# ML estimates for possibly hypothetical materials (not calculations)

ML-hybrid DFT (HSE06) predicts that Tm on W's site in YWN3 [P21/m] (remark: further charges may be stable; 4f levels left out) has a charge-state transition level (0/1-) referenced to the VBM of 0.84 eV.
ML-DD-RSH-CAM gives the fluorine vacancy in CdF₁₀Zr₂ [C2/c] (remark: further charges may be stable) a charge-state transition level (0/1-) referenced to the VBM of 9.34 eV.
ML-r2SCAN with HSE06 band edges gives iron incorporated on the indium sublattice in CuInS₄Si [I-4] (remark: further charges may be stable) a charge-state transition level (0/1-) referenced to the VBM of 1.44 eV.
ML-r2SCAN with HSE06 band edges predicts that S on Cl's site in KZn2(BO3)Cl2 [R32] (remark: further charges may be stable) has a charge-state transition level (0/1-) referenced to the VBM of 3.04 eV.
ML-r2SCAN+rVV10 with HSE06 band edges gives Co on La's site in La2S3 [Pnma] (remark: further charges may be stable) a charge-state transition level (0/1-) referenced to the VBM of 0.81 eV.
ML-r2SCAN with HSE06 band edges predicts that interstitial Ti in SrLaTiN3 [C2/c] (remark: further charges may be stable) has a charge-state transition level (0/1-) referenced to the VBM of 2.42 eV.
ML-DD-RSH-CAM predicts that nitrogen incorporated on the arsenic sublattice in As₄CdGeIn₂ [I-42m] (remark: further charges may be stable) has a charge-state transition level (0/1-) referenced to the VBM of 0.78 eV.
ML-hybrid DFT (HSE06) gives magnesium incorporated on the aluminum sublattice in Al₂BiSb [I-42d] (remark: further charges may be stable) a charge-state transition level (0/1-) referenced to the VBM of 0.02 eV.
ML-hybrid DFT (HSE06) gives Li on Ca's site in Ca2GeO4 [Pbam] (remark: further charges may be stable) a charge-state transition level (0/1-) referenced to the VBM of 0.85 eV.
ML-r2SCAN with HSE06 band edges gives nitrogen incorporated on the oxygen sublattice in double perovskite strontium nickel tungstate [I4/m] (remark: further charges may be stable) a charge-state transition level (0/1-) referenced to the VBM of 1.54 eV.
ML-hybrid DFT (HSE06) predicts that lithium incorporated on the magnesium sublattice in Mg₃N₄W [Pmn2₁] (remark: further charges may be stable) has a charge-state transition level (0/1-) referenced to the VBM of 0.61 eV.
ML-hybrid DFT (HSE06) gives the hydrogen vacancy in LiCa(N₃)₃·H₂O [P-1] (remark: further charges may be stable) a charge-state transition level (0/1-) referenced to the VBM of 1.81 eV.
ML-hybrid DFT (HSE06) gives the oxygen vacancy in AgGa₂LiOTe₃ [F222] (remark: further charges may be stable) a charge-state transition level (0/1-) referenced to the VBM of 1.19 eV.
ML-hybrid DFT (HSE06) gives magnesium incorporated on the aluminum sublattice in Al₂As₃Ga [Cc] (remark: further charges may be stable) a charge-state transition level (0/1-) referenced to the VBM of 0.02 eV.
ML-hybrid DFT (HSE06) predicts that a hydrogen interstitial in O₈TiZr₃ [I-42m] (remark: further charges may be stable) has a charge-state transition level (0/1-) referenced to the VBM of 4.39 eV.
ML-r2SCAN with HSE06 band edges predicts that lithium incorporated on the strontium sublattice in PbCl2-type strontium fluoride (remark: further charges may be stable) has a charge-state transition level (0/1-) referenced to the VBM of 2.36 eV.